# Predictions of a model fitted to DFT (not first-principles results)

When tetragonal Ga$_{2}$RuV$_{5}$ (1 1 1) in No. 115 is calculated with ML-r²SCAN, the work function is 4.12 eV. When the (102) surface of BaSrCuSn3 in Fmmm is calculated with ML-r²SCAN, the work function is 3.41 eV. When the (110) surface of TiIn3 in Pm-3m is calculated with ML-r²SCAN, the work function is 4.15 eV. When tetragonal Ga$_{6}$RhLa (1 1 3) in No. 123 is calculated with ML-r²SCAN, the work function is 4.14 eV. We ran ML-r²SCAN on the (112) surface of TiVPt4 in Pmmm and found that its work function is 4.91 eV. When tetragonal Pd$_{6}$ScCa (1 1 2) in No. 123 is calculated with ML-r²SCAN, the work function is 4.03 eV. We ran ML-r²SCAN on orthorhombic Al$_{4}$Au$_{2}$Sc (0 0 1) in No. 62 and found that its work function is 4.25 eV. We ran ML-r2SCAN+rVV10 on trigonal Bi$_{3}$Ir (0001) in No. 164 and found that its work function is 3.92 eV.